- amorphous Al73La27 oxide: ML-r²SCAN+rVV10 (remark: a learned potential made the glass) formation energy -3.40 eV/atom
- Si–Al–La–O–N glass (31.4 at.% Si, 7.7 at.% Al, 1.6 at.% La, 24.3 at.% O and 35 at.% N): ML-r²SCAN+rVV10 (remark: a learned potential made the glass) formation energy -1.86 eV/atom